These calculated values have been blurred a little, so none is exact

When C on N's site next to a vacancy of Ga in wurtzite GaN is calculated with approximate HSE06 (remark: C_N–v_Ga(0) can rearrange into a lower defect; C_N–v_Ga can rearrange into a lower defect), the 0/-3 charge-state transition energy above the VBM is 2.45 eV. We ran approximate HSE06 on Ge substituting Sc and migrating via a Sc vacancy [-2] in Sc2O3 (space group Ia-3) (bixbyite) and found that its migration barrier (in all three dimensions) is 2.26 eV.